Crystal, Space group, Functional, Intraband plasma frequency [eV]
Sr2Au2Bi, Immm, ML-r²SCAN+rVV10, 4.27